{"compound": "Al(111)/single-layer SnSe junction", "method": "ML-r²SCAN+rVV10", "unrelaxed work of separation [J/m²]": 0.61}
{"compound": "a-SiSeS (atomic ratio Si:Se:S = 48:32:20)", "method": "ML-r²SCAN+rVV10", "remark": "a learned potential made the glass", "Young's modulus [GPa]": 29.0}
{"compound": "ZnCu3Ba2F14", "space_group": "No. 15", "method": "ML-r²SCAN", "static permittivity": 11.1}
{"compound": "Fe on CdSe(0001)", "method": "ML-r²SCAN", "interface energy [J/m²]": 2.92}